{"formula": "PYTe3", "sg": "R-3, no. 148", "xc": "ML-HSE06+D3", "heat of formation [eV atom⁻¹]": -0.69}
{"formula": "Hf2N2S", "sg": "P21, no. 4", "xc": "ML-r2SCAN", "electron band mass [m0]": 0.74}
{"formula": "TaVCoAl", "sg": "F-43m, no. 216", "xc": "ML-r2SCAN", "estimated energy gap [eV]": 0.00}
{"formula": "RbNaCaSiS4", "sg": "Cc", "xc": "ML-r2SCAN", "isotope-pure κph at room temperature, averaged over directions (BTE, r2SCAN) [W m⁻¹ K⁻¹]": 0.85}
{"formula": "IrCuGe4", "sg": "I4/mcm", "case": "(001) surface", "xc": "ML-r2SCAN", "work function Φ [eV]": 4.39}
{"formula": "K5NaPb3I12", "sg": "P2/m, no. 10", "xc": "ML-HSEsol", "estimated energy gap [eV]": 3.48}
{"formula": "MgAl", "sg": "P42/mmc, no. 131", "xc": "ML-r2SCAN", "heat of formation [eV atom⁻¹]": 0.05}
{"formula": "(0 0 1) Ba2La3SmZn2Se10 surface", "sg": "P-1, no. 2", "xc": "ML-r2SCAN+rVV10", "γ_surf [J/m²]": 0.65}
{"formula": "a-SiO2-Ga2O3-HfO2 (23.9 mol% HfO2 and 13.6 mol% Ga2O3, balance SiO2)", "xc": "ML-r2SCAN", "remark": "a learned potential made the glass", "ε(0)": 7.09}
{"formula": "(1 0 1) BaCaF4 surface", "sg": "P4/nmm, no. 129", "xc": "ML-r2SCAN", "γ_surf [J/m²]": 0.45}
{"formula": "a-Se86Si11In3", "xc": "an ML model of a learned potential", "ρ [g/cm³]": 3.85}
{"formula": "CaF2(110) deposited on BiOBr(001)", "xc": "ML-r2SCAN+rVV10", "remark": "this method failed a lab check", "work of interfacial separation [J/m²]": 0.23}